Neural-network predictions

Within ML-r2SCAN+SOC, Li4GeTe4 (Pnma) is found to have a VB spin-splitting coefficient α of 0.0000 eV Å. Within ML-r2SCAN+SOC, C8H5PbNSe2S (P21/m) is found to have a VB spin-splitting coefficient α of 0.0000 eV Å. Within ML-r2SCAN+SOC, SrAgRhSe3 (Pnma) is found to have a VB spin-splitting coefficient α of 0.0000 eV Å. K2Tl4O7 (P-31m) was studied in ML-r2SCAN+SOC, where its VB spin-splitting coefficient α equals 0.0000 eV Å. Cs3La3TiO8 (R-3m) was studied in ML-r2SCAN+SOC, where its VB spin-splitting coefficient α equals 0.0000 eV Å. Ge4H7Al3FN2O12P3 (P-1) was studied in ML-r2SCAN+SOC, where its VB spin-splitting coefficient α equals 0.0000 eV Å. B12H10CuIN4 (P-1) was studied in ML-r2SCAN+SOC, where its VB spin-splitting coefficient α equals 0.0000 eV Å. Within ML-r2SCAN+SOC, Na2MnGaSnBr8 (P2_1/c) is found to have a VB spin-splitting coefficient α of 0.0000 eV Å. Within ML-r2SCAN+SOC, Bi4Se3O3 (C2) is found to have a VB spin-splitting coefficient α of 0.4416 eV Å. BaSr2TeO6(O2) (P2/m) was studied in ML-r2SCAN+SOC, where its VB spin-splitting coefficient α equals 0.0000 eV Å. Within ML-r2SCAN+SOC, K2CuBr3 (P2/m) is found to have a VB spin-splitting coefficient α of 0.0000 eV Å. Within ML-r2SCAN+SOC, K2TiO3 (Pnma) is found to have a VB spin-splitting coefficient α of 0.0000 eV Å.